- Al0.1875Ga0.8125As0.25Sb0.75–MgS0.25Se0.5625Te0.1875 heterointerface (substrate: GaAs(001)): ML-HSE06 with spin–orbit coupling (remark: this method failed a lab check) barrier height for holes going from Al0.1875Ga0.8125As0.25Sb0.75 to MgS0.25Se0.5625Te0.1875 2.0 eV